Predictions of a model fitted to DFT for materials that may not exist (not first-principles results).

When V6Ni9Ge3C2 [I213] is calculated with ML-r²SCAN, quasi-harmonic to first order, the direction-averaged linear expansion coefficient α_L(300 K) computed with the r2SCAN functional is 9 ppm/K. When orthorhombic Mg3Ga3Sn5Ge5 [Cmmm] is calculated with ML-r2SCAN meta-GGA, the average linear thermal expansivity at T = 300 K is 16 ppm/K.